| compound | symmetry | functional | interband ε2 (3 eV) |
|---|---|---|---|
| Au2PtY3 | P4/mmm, no. 123 | ML-DFT (r2SCAN) | 5.50 |